Estimates for ideal, clean interfaces

At the surrogate r2SCAN+rVV10 level, Im-3m Fe(110) on R-3m B6P(0001) (remark: this method failed a lab check: work of separation) shows a work of separation of 3.95 J/m². According to surrogate r2SCAN+rVV10, a film of Ca(100) on Mg3Sb2(0001) (remark: this method failed a lab check: work of separation) has a work of separation of 1.45 J/m². According to surrogate r2SCAN+rVV10, I4/mcm Ta2Ni(101) on P63/mmc Ru(10-11) has a work of separation of 6.01 J/m². At the surrogate r2SCAN+rVV10 level, a film of Ti(10-11) on BAsO4(100) (remark: this method failed a lab check: work of separation) shows a work of separation of 4.99 J/m². At the surrogate r2SCAN+rVV10 level, the NiAl(110)/LiGaO2(010) interface (remark: this method failed a lab check: a work of adhesion's change between two substrates) shows a work of separation of 1.56 J/m². At the surrogate r2SCAN+rVV10 level, a film of TaNi2(001) on InAs(100) (remark: this method failed a lab check: work of separation) shows a work of separation of 2.81 J/m². At the surrogate r2SCAN+rVV10 level, Fm-3m VH2(111) on P6/mmm YCo5(10-10) shows a work of separation of 2.95 J/m². At the surrogate r2SCAN+rVV10 level, Pm-3m YMg(100) on I4/mmm TiGa3(112) shows a work of separation of 2.58 J/m². According to surrogate r2SCAN+rVV10, I4/mmm NbGa3(101) on Fm-3m Ag(110) has a work of separation of 2.13 J/m². At the surrogate r2SCAN+rVV10 level, a film of SrO(100) on LaTaO4(001) shows a work of separation of 1.24 J/m². At the surrogate r2SCAN+rVV10 level, Fm-3m Pb(111) on Pm-3m VTc(111) shows a work of separation of 2.65 J/m². According to surrogate r2SCAN+rVV10, a film of NiSi2(111) on Mo2N(101) has a work of separation of 3.92 J/m². According to surrogate r2SCAN+rVV10, a film of NiSi2(111) on WS2(0001) (remark: this method failed a lab check: work of separation) has a work of separation of 0.32 J/m². According to surrogate r2SCAN+rVV10, a film of SrZn2P2(0001) on CdAs2(100) has a work of separation of 0.65 J/m². According to surrogate r2SCAN+rVV10, Cmcm Ca3VN3(001) on I-42d CuInS2(110) has a work of separation of 1.44 J/m². According to surrogate r2SCAN+rVV10, a film of α-W(111) on Cu2SnTe3(101) has a work of separation of 2.93 J/m².